Learned estimates of DFT results for known or invented materials (not calculations)

When a (1 1 -1)-oriented surface of bismuth copper tungsten oxide BiCuW2O8 (space group C2/m, #12) is calculated with ML-r²SCAN+rVV10, the ionization potential is 5.80 eV.

We ran ML-r²SCAN+rVV10 with HSE06 band edges on an orthorhombic CsS(011)/cubic ZrO2(111) heterostructure, fit 2 and found that its valence offset (film less substrate) is 3.91 eV.

When the copper calcium oxide Cu2CaO3 (space group Pmmn, #59) is calculated with ML-DFT-r2SCAN, the mean electron effective mass is 3.1 electron masses.

We ran ML-r²SCAN+rVV10 on amorphous Al0.62Si0.21Hf0.1La0.07Ox (remark: a learned potential made the glass) and found that its Young's modulus is 120 GPa.

We ran ML-PBE0 on Ti on Ga's site in Ga2O3 (space group C2/m) (remark: further charges may be stable) and found that its transition level above valence band (+1/0) is 3.78 eV.

When amorphous TiSiGeOx (Ti:Si:Ge = 74:22:4) is calculated with ML-r²SCAN+rVV10 (remark: a learned potential made the glass), the formation energy is -3.14 eV/atom.

When PdSn4 on AlAs(001) is calculated with ML-r²SCAN with HSE06 band edges (remark: this method failed a lab check), the electron barrier is 0.90 eV.

We ran ML-DFT-r2SCAN on C16H24N6O8 (space group P-1, #2) and found that its mean lattice thermal conductivity with one isotope of each element at 300 K by the Boltzmann equation in r2SCAN is 1.72 W/(m K).

When the lanthanum arsenide La2As (space group I4/mcm, #140) is calculated with ML-DFT-r2SCAN, the bulk modulus is 53 GPa.

We ran ML-DFT-r2SCAN on a (01-12)-oriented surface of potassium indium sulfide KInS2 (space group R-3c, #167) and found that its ionization potential is 5.23 eV.

We ran ML-r²SCAN+rVV10 on P-3m1 TiSe2(0001) on C2/m AlNbO4(001) (remark: this method failed a lab check) and found that its work of separation is 0.30 J/m².

We ran ML-DFT-r2SCAN on largely disordered IrPb/amorphous SiO2 (remark: a learned potential made the glass) and found that its unrelaxed work of separation is 0.19 J/m².